Learned estimates of DFT results for materials that may not exist (not calculations).

We ran ML-r2SCAN+rVV10 on monoclinic Al2SnAs4Se7 (Cm, #8) and found that its ΔH_f is -0.4 eV atom⁻¹.